Crystal  Space group  Functional  Hole effective mass [mₑ]
SrRh2(V2O7)2  #2  ML-r²SCAN  3.5